Output of a DFT surrogate for possibly hypothetical materials (not calculations):

With ML-DFT (r2SCAN), we obtain for Sr4Gd2Co3Cu6 (Pmmn) a shear modulus μ of 19.8 GPa.
Calculations on Ba2YMn2FeO9 (P3) with ML-r2SCAN+U yield a shear modulus μ of 87 GPa.
Calculations on CsHfSiN3 (P21, No. 4) with ML-DFT (r2SCAN) yield an average LTC at 300 K excluding isotope scattering, from r2SCAN Boltzmann transport calculations of 6.3 W/mK.
With ML-DFT (r2SCAN), we obtain for MgPd2Bi (P4/mmm, No. 123) a Drude plasma frequency of 5.89 eV.